Machine-learning estimates, not calculations

surrogate r2SCAN+rVV10 predicts that L12 Ni3Si (110) on top of rhombohedral ZnSnF6 (01-12) (remark: this method failed a lab check: work of separation) has an interfacial work of separation of 0.87 J/m².
surrogate r2SCAN+rVV10 predicts that orthorhombic Pd2B (010) on top of cubic Pd16S7 (110) has an interfacial work of separation of 3.07 J/m².
surrogate r2SCAN+rVV10 gives P63/mmc Hf(0001) on P4/mmm CoPt(001) an interfacial work of separation of 5.79 J/m².
surrogate r2SCAN+rVV10 gives Pnnm InS(100) on P21/c Ca3WO6(10-1) an interfacial work of separation of 0.61 J/m².
surrogate r2SCAN+rVV10 gives tetragonal InBi (001) on top of tetragonal Ba2OTe (001) (remark: this method failed a lab check: work of separation) an interfacial work of separation of 0.42 J/m².
surrogate r2SCAN+rVV10 gives cubic PrH2 (110) on top of pyrite-type PdSb2 (100) an interfacial work of separation of 1.48 J/m².
surrogate r2SCAN+rVV10 predicts that monoclinic NbAs2 (001) on top of rhombohedral Sr2NI (10-11) (remark: this method failed a lab check: work of separation) has an interfacial work of separation of 0.76 J/m².
surrogate r2SCAN+rVV10 predicts that CuAu-I-type MnPt (101) on top of cubic ZrIr3 (111) has an interfacial work of separation of 4.69 J/m².
surrogate r2SCAN+rVV10 gives body-centered cubic Na (110) on top of CsCl-type TiTc (100) an interfacial work of separation of 1.4 J/m².
surrogate r2SCAN+rVV10 gives TiAl3-type NbGa3 (112) on top of tetragonal BiOF (001) (remark: this method failed a lab check: work of separation) an interfacial work of separation of 0.89 J/m².
surrogate r2SCAN+rVV10 predicts that Pb (001) on ruthenium diboride-type OsB2 (110) (remark: this method has passed no lab check, and failed one on pairs that react) has an interfacial work of separation of 1.61 J/m².
surrogate r2SCAN+rVV10 predicts that P21/m ZrTe3(10-1) on I4/m Zr5Te4(100) has an interfacial work of separation of 0.87 J/m².
surrogate r2SCAN+rVV10 predicts that Pm-3m NdB6(111) on R-3m Ti5Al2C3(0001) has an interfacial work of separation of 3.68 J/m².
surrogate r2SCAN+rVV10 gives tetragonal SnO2 (100) on top of antifluorite Na2O (110) an interfacial work of separation of 1.39 J/m².
surrogate r2SCAN+rVV10 gives orthorhombic Cu3Sn (100) on top of L12 Ni3Si (110) an interfacial work of separation of 3.62 J/m².
surrogate r2SCAN+rVV10 predicts that cubic Cu3NbSe4 (100) on top of monoclinic Al2O3 (100) has an interfacial work of separation of 0.56 J/m².